A fitted model's guesses for known or invented materials (not simulated directly):

Within ML-r²SCAN, NaVO3 (R3c) is found to have a predicted band gap E_g of 2.5 eV.